Crystal; Space group; Theory; Atomisation energy per atom [eV atom⁻¹]
hexagonal W6Al2Si; No. 189; ML-DFT (r2SCAN); 6.61
cubic PdCd4N11; No. 216; ML-r²SCAN+rVV10; 3.51
Hf6V3Os2WN3; C2/m; ML-DFT (r2SCAN); 7.09
HfTcSb; Immm; ML-DFT (r2SCAN); 5.47
tetragonal CoNi2InC; No. 123; ML-DFT (r2SCAN); 4.76
YMnPtSi2; C2; ML-DFT (r2SCAN); 5.42
orthorhombic BiTe5; No. 63; ML-DFT (r2SCAN); 2.27
cubic Ba3Sn5; No. 221; ML-DFT (r2SCAN); 3.40
trigonal Bi3GeS2; No. 164; ML-r²SCAN+rVV10; 3.10
rhombohedral LaAl3O6; No. 148; ML-DFT (r2SCAN); 6.51
orthorhombic BiO(NO3); No. 73; ML-DFT (r2SCAN); 3.83
MoSe4C3; P-1; ML-DFT (r2SCAN); 4.83
triclinic SrAl2GeTe5; No. 2; ML-r²SCAN+rVV10; 3.62
monoclinic LaReSeN2; No. 14; ML-DFT (r2SCAN); 5.81
hexagonal KCa3Bi5; No. 191; ML-r²SCAN+rVV10; 2.93
CaSc4Si12Ni4Au3; Cm; ML-DFT (r2SCAN); 4.83
tetragonal Cs2Au2CdBi2; No. 139; ML-DFT (r2SCAN); 2.27
tetragonal Y2Zn4Sn3Al; No. 115; ML-DFT (r2SCAN); 3.04
Na2Pb(OH)6; R-3; ML-DFT (r2SCAN); 3.62
hexagonal Zr3Zn6Co2Sb6Au3; No. 186; ML-DFT (r2SCAN); 3.34
LaMn2Al2N; P4/mmm; ML-DFT (r2SCAN); 4.39
tetragonal BaCa6Si2Sb2; No. 139; ML-DFT (r2SCAN); 3.44
Bi2ZnTe2S2; R-3m; ML-r²SCAN+rVV10; 2.93
triclinic Sc2C3O9; No. 2; ML-DFT (r2SCAN); 6.36